Task: estimate the ML-r2SCAN meta-GGA result for Y2Ag3Al5 (space group Ibam).
Answer: permittivity at 633 nm (ε1) 0.6